## Sr₃LaRhO₆ (space group R-3c), neutral v(O), O-rich growth conditions
ML-r2SCAN results
formation enthalpy: 4.5 eV

## Sc₈N (031) (space group Pnnm)
ML-r2SCAN results
surface energy: 1.3 J/m2

## Pb3SnS4 (space group Pmn21)
ML-r2SCAN+rVV10 results
heat of formation: -0.6 eV/atom

## U₃Al₂I₂ (space group C2/m)
ML-r2SCAN+rVV10 results
heat of formation: -0.5 eV/atom

## Na₂Ni₅O₁₀ (space group P2₁2₁2)
ML-r2SCAN+U results
effective mass of a hole (m*h): 8 m₀

## FrZnAgHg₃S₅ (space group P1), temperature: 300
ML-r2SCAN results
isotopically pure average lattice thermal conductivity at 300 K (r2SCAN, BTE): 0.3 W m-1 K-1

## ordered Zn₀.₂₅Mg₀.₇₅S (331) (space group P-43m)
ML-r2SCAN+rVV10 results
surface energy: 0.9 J/m2

## ScRhSi (space group Pnma)
ML-r2SCAN results
electrical resistivity at 300 K: 50 μΩ·cm

## amorphous Ta₁₂Sb₂₄Te₁₅S₄₉
ML-r2SCAN with HSE06's shift results
remark: a learned potential made the glass; this method failed a lab check
estimated Tauc-plot optical bandgap: 1.3 eV

## a-SiO₂/a-HfO₂ (oxide layer: 75% Nd + 25% U)
ML-r2SCAN results
remark: a learned potential made the glass; this method failed a lab check; the HfO2 is largely crystalline
threshold voltage shift ΔVth: -0.38 V

## IrGe (11-20) (space group P6₃/mmc)
ML-r2SCAN results
E_vac − EF: 4.9 eV

## Ba₁₅YbO₄Cl₂₄ (space group Cm)
ML-PBE0 results
estimated VBM–CBM gap: 3.1 eV

## amorphous Ga₂₀Ge₂₂Se₅₈
an ML model of a learned potential results
dens.: 4.6 g/cm^3

## Ca2PbVO6 (space group P21/m)
ML-r2SCAN+U results
estimated VBM–CBM gap: 0.3 eV

## Sc (0001) deposited on tetragonal zirconia-structured ZrO₂ (001)
ML-r2SCAN+rVV10 results
remark: this method failed a lab check
interface separation energy: 2.8 J/m2

## YVO₄ (space group I4₁/a), Mo(V)
ML-HSE06 results
remark: further charges may be stable
(+1/0) charge transition level above the VBM: 3.5 eV

## LiNbMoO₆ (space group Pbcn)
ML-GW (G0W0 from r2SCAN) results
estimated VBM–CBM gap: 4.7 eV

## LiPt₂Ge (space group Cmcm), neutral v(Pt), Pt-rich growth conditions
ML-r2SCAN results
formation enthalpy: 1.2 eV

## W (110) contact to 1L BiOCl
ML-r2SCAN+rVV10 with HSE06 band edges results
remark: this method failed a lab check
ΦBn: -0.4 eV

## amorphous Zr₆₉Ni₁₂Ta₇B₁₂
ML-r2SCAN results
remark: a learned potential made the glass
dens.: 7.2 g/cm^3

## NaHf₂ScCd₂Se₂S₆ (010) (space group P222₁), from the bulk band edges
ML-r2SCAN+rVV10 results
ionization potential: 5.9 eV

## amorphous Hf61Zn39 oxide
ML-r2SCAN results
remark: a learned potential made the glass
static k value: 18

## monolayer HfS2 on Rh(110)
ML-r2SCAN+rVV10 results
unrelaxed W_sep: 2.1 J/m2

## SrTiO₃ (110)/SiC (111)A [F-43m] interface, fit 2
ML-r2SCAN+rVV10 with HSE06 band edges results
valence band lineup (SrTiO₃ measured from SiC): -2.0 eV